AgAsF4 (space group #14) | ML-r2SCAN+rVV10 | hole mass: 3 m_e
BaSr2O3 (space group #164), barium self-interstitial, at the allowed chemical potentials that minimize its formation energy | ML-r2SCAN with HSE06 band edges (remark: further charges may be stable) | formation energy with Fermi level in mid gap: 3.3 eV